# A fitted model's guesses for possibly hypothetical materials (not first-principles results)

Calculations on Hg₃KCs₂Te₃O₉ in No. 2 with ML-r²SCAN yield a K_0 of 19.6 GPa.

Calculations on PbAgCs₈Cl₁₁ in No. 1 with ML-r2SCAN+rVV10 (remark: without LO-TO splitting) yield a highest optical phonon frequency at Γ of 196 cm-1.

Calculations on a neutral Nb vacancy in GaNb₃Hf₂ in No. 220 (Nb-rich conditions) with ML-r²SCAN yield a formation enthalpy of 1.87 eV.

With ML-r²SCAN, we obtain for Ag2CuSiSe4 in I-4 a K_0 of 61 GPa.

Calculations on Cu at infinite dilution in Pt with ML-r²SCAN yield an enthalpy of solution from the pure element of -0.45 eV.

Calculations on the (110) face of La₃Si₂N₄ in No. 71 with ML-r²SCAN yield a surface energy per unit area of 0.96 J/m^2.

With ML-r2SCAN with HSE06 band edges, we obtain for Li on Sr's site in KSrHgSb in F-43m (remark: further charges may be stable) a (+/0) defect level above the top of the valence band of 0.05 eV.

Calculations on amorphous La₀.₅₄Si₀.₄₆OxNy (N/(N+O) = 0.09) with an ML model of a learned potential yield a density of 4.84 g/cm³.

With ML-HSE, we obtain for In₂Al₄CaSe₄S₆ in No. 36 an optical dielectric constant of 5.00.

With ML-r²SCAN, we obtain for LaY5Pd6Pt4Au2 in Pmmm an intraband plasma frequency of 3.80 eV.

With an ML model of a dielectric-dependent hybrid + SOC, we obtain for β-AlGaO₃/β-In₀.₅Al₁.₅O₃, coherently strained to (001)-oriented β-Al₁.₅In₀.₂₅Ga₀.₂₅O₃ (remark: this method failed a lab check) a CBM of β-Al₁.₅In₀.₅O₃ relative to β-AlGaO₃ of -0.17 eV.

Calculations on ZrNi₂Ga/diamond (001) with ML-r²SCAN yield a specific interfacial energy of 3.69 J/m^2.

With ML-r2SCAN with HSE06 band edges, we obtain for Pt7Cu on ZnO(10-10) (remark: this method failed a lab check) an electron Schottky barrier of 0.55 eV.

Calculations on Y3Ti4NbCuW3 in P-3m1 with ML-r²SCAN yield an intraband plasma frequency of 2.72 eV.

Calculations on CdHg₂Te₃ in No. 174 with ML-r2SCAN+U+rVV10 (remark: without LO-TO splitting) yield a highest optical phonon frequency at Γ of 151 cm-1.

Calculations on La replacing Ba in W₂BaTeO₉ in No. 4 (at the defect's most favorable μ limit) with ML-r2SCAN with HSE06 band edges (remark: further charges may be stable) yield a defect formation energy at mid-gap of 0.19 eV.

With ML-r2SCAN0, we obtain for Dy₂Ge₂O₇ in No. 227 (remark: without LO-TO splitting) a highest optical phonon frequency at Γ of 791 cm-1.

With ML-r2SCAN+rVV10 with HSE06 band edges, we obtain for NaLuS₂ (101̄4) (R3̄m) grown on Y₂MoO₆ (100) (C2/c) a VBM of NaLuS₂ relative to Y₂MoO₆ of 1.29 eV.

Calculations on the (001) surface of VSb2O5 in Pnma (from the bulk band edges) with ML-r2SCAN+U yield an IP of 5.24 eV.

Calculations on I4/mmm Y2BiO2(001) on R-3 RuPdF6(11-20) with ML-r2SCAN+rVV10 (remark: this method failed a lab check) yield an interface separation energy of 4.51 J/m^2.

Calculations on MnZr₂Cu in No. 139 with ML-r²SCAN yield a shear modulus μ of 40.3 GPa.

Calculations on LaTaO₆Si in No. 55 with ML-r²SCAN yield a hole effective mass of 3.04 m_0.

Calculations on ScMo₂ in No. 129 with ML-r2SCAN, from the Fermi surface yield a directionally averaged Drude plasma energy of 3.87 eV.

Calculations on LiAl3AgF15 in P42/m with ML-r2SCAN+rVV10 yield a heat of formation of -2.90 eV per atom.

With ML-r²SCAN, we obtain for Mo₄Ti₄Sr₇BaO₂₄ in No. 123 a K_0 of 190 GPa.

Calculations on the (201) face of CoFeSc₄Si₆Ge₆ in No. 65 with ML-RPBE yield a DFT (RPBE) adsorption energy for H* of -0.30 eV.

Calculations on the (110) surface of CaSiO3 in P21/m with ML-RPBE yield a DFT (RPBE) adsorption energy for N* of 2.58 eV.

Calculations on RaI₂ in No. 225 with ML-r²SCAN yield a K_0 of 19.2 GPa.

Calculations on a neutral Fe vacancy in Fe2O3 in P-421c (Fe-rich) with ML-r²SCAN yield a formation enthalpy of 6.41 eV.

With ML-HSE, we obtain for Sb on Sn's site in SnS2 in R-3m (remark: further charges may be stable) a (+/0) defect level above the top of the valence band of 1.48 eV.

Calculations on an O vacancy in TmO₂H₂Cl in No. 11 with ML-DD-RSH-CAM (remark: further charges may be stable; 4f levels left out) yield a (+/0) defect level above the top of the valence band of 4.21 eV.

With ML-r2SCAN+rVV10, we obtain for amorphous SiO₂-ZrO₂-P₂O₅ (26.3 mol% ZrO₂ and 5.3 mol% P₂O₅, balance SiO₂) (remark: a learned potential made the glass) a density of 2.90 g/cm³.